Predictions of a model fitted to DFT for materials that may not exist:

* melt-quenched amorphous Sn₁₇Zr₁₆.₃O₆₆.₇: ML-r²SCAN+rVV10 (remark: a learned potential made the glass) density 6.0 g/cm³
* amorphous cobalt-magnesium-phosphorus (52 at.% Co, 15 at.% Mg and 33 at.% P): ML-DFT-r2SCAN (remark: a learned potential made the glass) density 6.0 g/cm³
* amorphous Sb43Mg37W20 oxide: ML-r²SCAN+rVV10 (remark: a learned potential made the glass) density 5.5 g/cm³
* melt-quenched amorphous germanium-antimony-tellurium-sulfur (8 at.% Ge, 6 at.% Sb, 78 at.% Te and 8 at.% S): ML-r²SCAN+rVV10 (remark: a learned potential made the glass) density 5.5 g/cm³
* melt-quenched amorphous Si₃₂.₂Al₄O₅₁.₁N₁₂.₈: ML-r²SCAN+rVV10 (remark: a learned potential made the glass) density 2.5 g/cm³
* melt-quenched amorphous Zr₂₅.₈P₁₁.₁O₃₀.₉N₃₂.₂: ML-r²SCAN+rVV10 (remark: a learned potential made the glass) density 4.9 g/cm³
* melt-quenched amorphous silicon-phosphorus-selenium (50 at.% Si, 18 at.% P and 32 at.% Se): ML-r²SCAN+rVV10 (remark: a learned potential made the glass) density 3.1 g/cm³
* melt-quenched amorphous Zn₁₉.₃Ta₁₁.₇Si₆.₈O₆₂.₂: ML-r²SCAN+rVV10 (remark: a learned potential made the glass) density 6.0 g/cm³